Estimated by a model fitted to DFT

ML-estimated r2SCAN+rVV10 predicts that C2/c Cu6Sn5(110) on R-3m Ca2AsI(10-11) (remark: this method failed a lab check: work of separation) has a work of interfacial separation of 0.9 J/m^2.
ML-estimated r2SCAN+rVV10 gives an indium arsenide (110) [F-43m]/RbSmSe2(10-14) [R-3m] junction a work of interfacial separation of 0.4 J/m^2.
ML-estimated r2SCAN+rVV10 gives a trichromium silicide (111) [Pm-3n]/sodium peroxide (0001) [P-62m] junction (remark: this method failed a lab check: work of separation) a work of interfacial separation of 2.5 J/m^2.
ML-estimated r2SCAN+rVV10 gives an YGe(010) [Cmcm]/zinc monoantimonide (001) [Pbca] junction (remark: this method failed a lab check: work of separation) a work of interfacial separation of 1.2 J/m^2.
ML-estimated r2SCAN+rVV10 predicts that P63/mmc CuScO2(10-10) on Fm-3m Na2O(110) has a work of interfacial separation of 1 J/m^2.
ML-estimated r2SCAN+rVV10 gives a LaNi2(111) [Fd-3m]/YGe(001) [Cmcm] junction a work of interfacial separation of 1.9 J/m^2.
ML-estimated r2SCAN+rVV10 predicts that a HgCdTe2(100) [P-4m2] [zincblende (110)]/lithium bromide (100) [Fm-3m] junction has a work of interfacial separation of 0.2 J/m^2.
ML-estimated r2SCAN+rVV10 predicts that a Nb2Se3(10-1) [P2_1/m]/SrZnF4(101) [I4_1/a] junction (remark: this method failed a lab check: work of separation) has a work of interfacial separation of 0.7 J/m^2.
ML-estimated r2SCAN+rVV10 gives a PtTe(0001) [R-3m]/barium stannate (100) [Pm-3m] junction (remark: this method failed a lab check: work of separation) a work of interfacial separation of 0.6 J/m^2.
ML-estimated r2SCAN+rVV10 gives a tantalum nitride (10-10) [P-62m]/yttrium disilicide (11-20) [P6/mmm] junction a work of interfacial separation of 2.8 J/m^2.
ML-estimated r2SCAN+rVV10 predicts that a dimolybdenum boride (211) [I4/mcm]/titanium hydride (101) [I4/mmm] junction has a work of interfacial separation of 3.6 J/m^2.
ML-estimated r2SCAN+rVV10 predicts that a barium zinc fluoride (010) [Cmc2_1]/hafnium oxide (100) [P4_2/nmc] junction has a work of interfacial separation of 1 J/m^2.
ML-estimated r2SCAN+rVV10 gives the interface between iron(110) and tantalum hemicarbide (0001) (remark: this method has passed no lab check, and failed one on pairs that react) a work of separation (WoS) of 5.5 J/m^2.
ML-estimated r2SCAN+rVV10 predicts that a silver(100) [Fm-3m]/manganese(II) oxide (100) [Fm-3m] junction (remark: this method failed a lab check: work of separation) has a work of interfacial separation of 1.1 J/m^2.
ML-estimated r2SCAN+rVV10 predicts that P-3m1 BaMg2As2(0001) on R3m BaTiO3(11-20) has a work of interfacial separation of 1 J/m^2.
ML-estimated r2SCAN+rVV10 gives Fm-3m Ba2MgWO6(111) on P63/mmc Al5C3N(0001) a work of interfacial separation of 1.2 J/m^2.